Estimated by a model fitted to DFT

compound  theory  work of separation [J m⁻²]
BaCu2S2(101) [Pnma]/Nd2O2S(0001) [P-3m1]  ML-predicted r²SCAN+rVV10  0.92